About these data: all values are estimated by a machine-learned model of the named method and are neither calculated nor measured. Some random noise has been added.

Estimated HSE06 | the Mn interstitial next to an extra Na atom between lattice sites in SiGe, ordered as zinc blende (the real alloy is random) | pair stabilization energy (energy saved by combining two neutral defects into a neutral complex) | 0.64 eV
The estimated r2SCAN+rVV10 work of separation (relaxed, with the impurity staying on whichever surface gives the lower energy) for K(110) on B-ended CuAl2-type Ta2B(001) with 10.5 Ti atoms per square nanometre trapped beneath the film (remark: this method has passed no lab check, and failed one on pairs that react) is about 1.1 J/m2.
For substitutional Li on the Si site next to substitutional Se on the Ge site in SiGe (F-43m), the neutral-state binding energy expected from estimated HSE06 is 3.3 eV.
The estimated r2SCAN+rVV10 value of the work of separation for the RuAl(110)/rock salt-type TiC(001) interface with H at a dose of 8.0e14 cm^-2 (remark: this method has passed no lab check, and failed one on pairs that react) is 1.7 J/m².
Estimated HSE06 predicts the pair dissociation energy (energy needed to split the neutral pair into isolated neutral defects) for C at an interstitial site in the first coordination shell of N substituting for S in bulk 2H-WS2 to be about 1.2 eV.
Estimated HSE06 predicts the neutral binding energy (referenced to the two isolated neutral defects, positive if pairing is favoured) for the nearest-neighbour configuration of Hf at an interstitial site and Sb substituting for S in bulk 2H-MoS2 to be 1.1 eV.
We consider an interstitial Pt atom as a nearest neighbour of B substituting for Ge in Ge (Fd-3m) (remark: all defects neutral), for which the estimated HSE06 defect-defect binding energy is 0.8 eV.
For reference, the estimated r2SCAN best-site segregation energy (interface minus semiconductor interior) for an interface between Yb3Si5 and Ge(001) containing interstitial Zr (remark: an idealized interface) is -1.4 eV.
Density functional theory with estimated HSE06 puts the neutral-pair binding energy for a single Te vacancy and the As-on-Te substitution side by side in ZnTe at about 2.0 eV.
For a system consisting of a single C3V defect in germanium (remark: all defects neutral), the estimated HSE06 total vacancy-dopant binding energy is about 0.46 eV.
The defect-defect binding energy for one Na atom in place of a host Ti atom and As occupying one O site in adjacent positions in the rutile TiO2 lattice (remark: all defects neutral), according to estimated HSE06, is 3.9 eV.
If you need the pair binding strength (energy by which the neutral pair lies below its separate neutral constituents) for a single Ta interstitial as a nearest neighbour of Sc at an interstitial site in ZnTe, estimated HSE06 gives about 0.4 eV.
